# Output of a DFT surrogate (not simulated directly)

When HfCr8Cu2 (C2/m) is calculated with ML-DFT-r2SCAN, the estimated VBM–CBM gap is 0.0 eV.

We ran ML-r2SCAN+rVV10 on Rb₂SnAs₂O₆ (R3̄m) and found that its estimated VBM–CBM gap is 3.2 eV.

We ran ML-DFT-r2SCAN on MnRhPt2 (P4/mmm) and found that its estimated VBM–CBM gap is 0.0 eV.

When Cu3ZrS4 (Amm2) is calculated with ML-DFT-r2SCAN, the estimated VBM–CBM gap is 0.0 eV.